| Formula | Space group | Case | Theory | Solution energy referenced to the solute's elemental chemical potential [eV] |
|---|---|---|---|---|
| Cu | - | dilute Fe solute | ML-DFT-r2SCAN | 0.7 |
| Pd | Fm-3m | dilute Ti solute | ML-DFT-r2SCAN | -3.2 |